Recall: the ML-estimated dielectric constant of Ti3Cd5O11 is 25.6.

Table 1. Selected properties of BaTi(GeO3)3. ML-estimated low-frequency dielectric constant: 12.1